LuTaO<sub>4</sub>(11-1) with a V<sub>6</sub>Si<sub>5</sub>(110) overlayer by ML-r2SCAN+rVV10 with HSE06 band edges (remark: this method failed a lab check) -> φ<sub>Bn</sub> 1.52 eV
single-layer WSe<sub>2</sub> contacted by NbS<sub>2</sub> by ML-r2SCAN+rVV10 -> work per unit area to rigidly separate the interface 0.36 J/m2